Machine-learning estimates, not calculations

Compound	Space group	Case	Functional	Remark	Result
α-Al2O3	-	Cd occupying one Al site and Mg occupying one Al site side by side	ML-HSE06	-	binding energy for all-neutral constituents 0.47 eV
monoclinic HfO2	-	substitutional P on the Hf sublattice paired with a H atom at an interstitial site	ML-predicted HSE06	-	binding energy (positive if they attract) (between neutral defects) 3.48 eV
bixbyite In2O3	-	P_O-Ti_In pair	surrogate HSE06	-	Fermi-level-dependent binding energy at the host's own trapped hole's level -0.78 eV
3C-SiC	F-43m	B on C's site next to Ga on Si's site	estimated HSE06	-	binding energy (positive if they attract) (B_C(0) + Ga_Si(0) → B_C–Ga_Si(0)) 1.21 eV
wurtzite GaN	-	nearest-neighbour pair of an interstitial F atom and C substituting for Ga	ML-predicted HSE06	-	binding energy (Fermi level at mid-gap) 1.48 eV
alpha-quartz SiO2	P3221	F_i-N_i complex	ML-estimated HSE06	shallow levels aren't counted	transition level above valence band (+1/0) 1.96 eV
silicon	-	Al in interstitial configuration with charge -1	ML-r2SCAN	-	activation energy for migration 0.86 eV